To the reader: each result here is what a machine-learned model estimates the named functional would give, not a calculation or measurement. Some random noise has been added.

System: the Rh (111)/O-terminated delafossite-structured PtCoO<sub>2</sub> (0001) boundary decorated with 4.2e14 atoms/cm² of Cl (remark: not checked against measurements); functional: ML-estimated r2SCAN meta-GGA; impurity-modified work of separation: 0.1 J/m2.
Entry for Bi incorporated on the O sublattice complexed with an Au interstitial in anatase (titanium dioxide): ML-estimated HSE06 hybrid DFT pair binding energy (positive means attraction) for neutral defects = 1.32 eV.
We consider the Hf interstitial trapped by the Si4V complex in diamond-cubic germanium, for which the ML-estimated HSE06 hybrid DFT incremental binding energy (separate cluster and interstitial minus the combined complex, all neutral) is 3.54 eV.
Note that the ML-estimated r2SCAN meta-GGA segregation energy (minimum dopant energy over interface sites minus its energy within the semiconductor) for interstitial Cu located at the Si (100)/Mg (hcp) boundary (remark: an idealized interface) is -1.6 eV.
